Surrogate-model predictions

At the ML-estimated HSE06 level, a tellurium substitutional on oxygen neighboring a lithium interstitial in monoclinic gallium oxide (remark: shallow levels aren't counted) shows a (5+/3+) transition level above the valence band of 0.61 eV.